Estimated by a model fitted to DFT

{"compound": "NbPd3 (001)/titanium diboride (10-12)", "method": "ML-estimated r2SCAN+rVV10", "separation work [J/m²]": 4.45}
{"compound": "tantalum nitride (10-11) [P-6m2]/calcium zirconate (100)", "method": "ML-estimated r2SCAN+rVV10", "remark": "this method failed a lab check: work of separation", "separation work [J/m²]": 2.68}
{"compound": "P-6m2 InSe(0001) on I4/mmm Ba2PbO4(112)", "method": "ML-estimated r2SCAN+rVV10", "separation work [J/m²]": 0.26}
{"compound": "CaCd2P2 (0001)/Mg4Ta2O9 (0001)", "method": "ML-estimated r2SCAN+rVV10", "separation work [J/m²]": 0.8}
{"compound": "lanthanum copper oxyselenide (102)/barium magnesium tungstate (100)", "method": "ML-estimated r2SCAN+rVV10", "separation work [J/m²]": 1.3}
{"compound": "lanthanum scandate (100) covered by cobalt aluminide (110)", "method": "ML-estimated r2SCAN+rVV10", "remark": "this method failed a lab check: a work of adhesion's change between two substrates", "ideal work of separation (W_sep) [J/m²]": 1.45}
{"compound": "zirconium nitride (100)/zirconium (10-10)", "method": "ML-estimated r2SCAN+rVV10", "separation work [J/m²]": 2.78}
{"compound": "ScPt (110)/barium stannate (110)", "method": "ML-estimated r2SCAN+rVV10", "remark": "this method failed a lab check: work of separation", "separation work [J/m²]": 2.78}
{"compound": "Pm-3m ScRh3(110) on P63/mmc Hf(0001)", "method": "ML-estimated r2SCAN+rVV10", "separation work [J/m²]": 5.86}
{"compound": "PtSn2 (111)/lanthanum oxyfluoride (101)", "method": "ML-estimated r2SCAN+rVV10", "remark": "this method failed a lab check: work of separation", "separation work [J/m²]": 0.6}
{"compound": "LaZn (111)/HoHg (111)", "method": "ML-estimated r2SCAN+rVV10", "separation work [J/m²]": 2.57}
{"compound": "Pm-3m CoGa(110) on Fm-3m Ag(100)", "method": "ML-estimated r2SCAN+rVV10", "separation work [J/m²]": 2.35}
{"compound": "ZrNi3 (0001)/lithium peroxide (0001)", "method": "ML-estimated r2SCAN+rVV10", "remark": "this method failed a lab check: work of separation", "separation work [J/m²]": 1.41}
{"compound": "Pt2Si3 (0001)/niobium diselenide (0001)", "method": "ML-estimated r2SCAN+rVV10", "separation work [J/m²]": 1.06}
{"compound": "aluminum antimonide (100)/Ba3TiS5 (001)", "method": "ML-estimated r2SCAN+rVV10", "separation work [J/m²]": 1.3}
{"compound": "R-3m RbHoO2(10-14) on I41/amd TiO2(101)", "method": "ML-estimated r2SCAN+rVV10", "separation work [J/m²]": 1}
{"compound": "Fd-3m Ti2C(111) on P63mc CdBr2(0001)", "method": "ML-estimated r2SCAN+rVV10", "remark": "this method failed a lab check: work of separation", "separation work [J/m²]": 2.02}
{"compound": "Pd3B (010)/gallium arsenide (110)", "method": "ML-estimated r2SCAN+rVV10", "remark": "this method failed a lab check: work of separation", "separation work [J/m²]": 1.73}
{"compound": "trititanium aluminide (10-10)/Ba2ZrO4 (110)", "method": "ML-estimated r2SCAN+rVV10", "remark": "this method failed a lab check: work of separation", "separation work [J/m²]": 1.85}
{"compound": "Ca3GeO (110)/bismuth oxyselenide (112)", "method": "ML-estimated r2SCAN+rVV10", "separation work [J/m²]": 1.78}
{"compound": "tungsten mononitride (0001)/nickel germanide (001)", "method": "ML-estimated r2SCAN+rVV10", "separation work [J/m²]": 3.84}
{"compound": "lead telluride (100)/mercuric fluoride (111)", "method": "ML-estimated r2SCAN+rVV10", "separation work [J/m²]": 0.97}
{"compound": "Pm-3m NbO(100) on I-42m Cu2HgSiTe4(001)", "method": "ML-estimated r2SCAN+rVV10", "remark": "this method failed a lab check: work of separation", "separation work [J/m²]": 2.78}
{"compound": "ruthenium aluminide (110)/magnesium scandium sulfide (100)", "method": "ML-estimated r2SCAN+rVV10", "remark": "this method failed a lab check: work of separation", "separation work [J/m²]": 1.57}
{"compound": "cadmium fluoride (110)/La3TaO7 (001)", "method": "ML-estimated r2SCAN+rVV10", "separation work [J/m²]": 1.97}
{"compound": "magnesium hydride (110)/potassium oxide (111)", "method": "ML-estimated r2SCAN+rVV10", "separation work [J/m²]": 0.31}
{"compound": "I4/mcm Hf2Ge(112) on I4/mcm W5Si3(101)", "method": "ML-estimated r2SCAN+rVV10", "separation work [J/m²]": 4.41}
{"compound": "ytterbium (110)/iron diarsenide (010)", "method": "ML-estimated r2SCAN+rVV10", "remark": "this method failed a lab check: work of separation", "separation work [J/m²]": 2.35}
{"compound": "TlErS2 (0001)/zirconium molybdate (20-1)", "method": "ML-estimated r2SCAN+rVV10", "separation work [J/m²]": 0.34}
{"compound": "Pm-3m ScRh3(100) on Fm-3m LiH(100)", "method": "ML-estimated r2SCAN+rVV10", "remark": "this method failed a lab check: work of separation", "separation work [J/m²]": 2.77}
{"compound": "diyttrium carbide (0001)/Na3OCl (100)", "method": "ML-estimated r2SCAN+rVV10", "remark": "this method failed a lab check: work of separation", "separation work [J/m²]": 1.58}
{"compound": "lithium tantalate (10−10) covered by hafnium (0001)", "method": "ML-estimated r2SCAN+rVV10", "remark": "this method failed a lab check: a work of adhesion's change between two substrates", "ideal work of separation (W_sep) [J/m²]": 2.66}